| Formula | Space group | Functional | Estimated band-gap energy [eV] |
|---|---|---|---|
| GaZrBr7 | Pc | ML-DFT-HSE06 | 4.03 |